{"compound": "Zr3SnGeO10", "space_group": "P-4", "system": "at 300 K", "method": "ML-r2SCAN+U", "lattice thermal conductivity [W/(m K)]": 3.6}